Machine-learning estimates, not calculations

compound & space group & case & functional & remark & result \\
\hline
rhombohedral LaAlO3 & - & vacancy on the lanthanum site beside substitutional sodium on the aluminum sublattice & ML-estimated HSE06 & shallow levels aren't counted & transition level above valence band (+1/0) 0.48 eV \\
tungstenite (WS2) & P63/mmc & Sb on W's site next to Ti on W's site & surrogate HSE06 & shallow levels aren't counted & location of ε(-1/-2) above the valence band edge 0.64 eV \\
4H-SiC & - & Cu atom at an interstitial site beside La at a C site & ML-predicted HSE06 & shallow levels aren't counted & +3/+2 level relative to the VBM 0.38 eV \\
diamond & - & Se-on-C substitution as a nearest neighbour of interstitial Na & ML-predicted HSE06 & shallow levels aren't counted & thermodynamic charge transition level (+2/+1) from the valence band 2.01 eV \\
sinoite (Si2N2O) & - & Se on the N sublattice with Ga on the Si sublattice as its nearest neighbour & ML-HSE06 & shallow levels aren't counted & thermodynamic charge transition level (+1/0) from the valence band 0.27 eV \\
α-Al2O3 & R-3c & W on Al's site next to interstitial O & surrogate HSE06 & shallow levels aren't counted & transition level above valence band (+3/+1) 2.1 eV \\
hafnon, HfSiO4 & - & nearest-neighbour configuration of one Co atom in an interstitial position and one N atom in place of a host O atom & surrogate HSE06 & shallow levels aren't counted & location of ε(-1/-2) above the valence band edge 6.44 eV \\
crystalline InGaZnO4, with Ga and Zn ordered in rows & - & As_In substitution next to Mg on the Ga site & estimated HSE06 & shallow levels aren't counted & E(+1/-1) − E_VBM 2.8 eV \\
silicon & - & Te substituting for Si in the first coordination shell of an interstitial Be atom & ML-HSE06 & shallow levels aren't counted & location of ε(+2/+1) above the valence band edge 0.81 eV \\
quartz-type GeO2 & - & K on Ge's site next to interstitial Mn & ML-estimated HSE06 & shallow levels aren't counted & ε(+1/0) above the valence band maximum 1.78 eV \\
diamond-cubic Ge & Fd-3m & complex of gallium replacing a germanium atom and magnesium in place of one germanium atom & ML-estimated HSE06 & shallow levels aren't counted & -1/-2 charge-state transition energy above the VBM 0.27 eV \\
ceria (CeO2) & Fm-3m & first-neighbour pair formed by the Ga_Ce substitutional defect and one Be atom in place of a host Ce atom & surrogate HSE06 & shallow levels aren't counted & transition level for +3/+2 relative to the VBM 0.51 eV \\
bixbyite Y2O3 & - & aluminum substituting for yttrium next to tin on the yttrium site & ML-HSE06 & shallow levels aren't counted & (-1/-2) level measured from the valence band maximum 5.33 eV \\
α-SnO & P4/nmm & P substituting for Sn and the O vacancy side by side & ML-estimated HSE06 & shallow levels aren't counted & transition level for +3/+1 relative to the VBM 0.13 eV \\
baddeleyite (ZrO2) & - & Mg_Zr-W_Zr pair & ML-HSE06 & shallow levels aren't counted & -2/-3 charge-state transition energy above the VBM 5.16 eV \\
cubic zinc telluride & - & complex of a sodium interstitial and a vanadium interstitial & ML-predicted HSE & shallow levels aren't counted & (0/+) defect level above the top of the valence band 1.78 eV \\